Compound	Theory	Remark	Energy of formation [eV atom⁻¹]
glassy BiNH (atomic ratio Bi:N:H = 57:22:21, 2.088 g/cm3)	ML-r²SCAN+rVV10	a learned potential made the glass	0.02
glassy Te–Ta–O (28 at.% Te, 4.6 at.% Ta and 67.4 at.% O)	ML-r²SCAN+rVV10	a learned potential made the glass	-1.39
amorphous Zr81Bi19 oxide	ML-r²SCAN+rVV10	a learned potential made the glass	-3.28
glassy Pb–Ba–Bi–O (29.3 at.% Pb, 15.2 at.% Ba, 4.4 at.% Bi and 51.1 at.% O)	ML-r²SCAN+rVV10	a learned potential made the glass	-1.68
glassy Zr–Te–O (18 at.% Zr, 15.3 at.% Te and 66.7 at.% O)	ML-r²SCAN+rVV10	a learned potential made the glass	-2.47
glassy NiTaBP (atomic ratio Ni:Ta:B:P = 17:8:10:65)	ML-r2SCAN meta-GGA	a learned potential made the glass	-0.17
glassy Al–Hf–Si–O–N (30.8 at.% Al, 6.7 at.% Hf, 4.6 at.% Si, 35.9 at.% O and 22 at.% N)	ML-r²SCAN+rVV10	a learned potential made the glass	-2.50
glassy Hf–Al–Te–O (20.7 at.% Hf, 10.5 at.% Al, 3.9 at.% Te and 64.9 at.% O)	ML-r²SCAN+rVV10	a learned potential made the glass	-3.30
amorphous Sn51In20Si19Al10 oxide	ML-r²SCAN+rVV10	a learned potential made the glass	-2.10
amorphous Si62Al17Zr14B7 oxynitride with 44% N	ML-r²SCAN+rVV10	a learned potential made the glass	-2.16
glassy FeGaB (atomic ratio Fe:Ga:B = 51:6:43)	ML-r2SCAN meta-GGA	a learned potential made the glass	-0.01
glassy Al–Y–Hf–O (21.9 at.% Al, 8.8 at.% Y, 7.7 at.% Hf and 61.5 at.% O)	ML-r²SCAN+rVV10	a learned potential made the glass	-3.50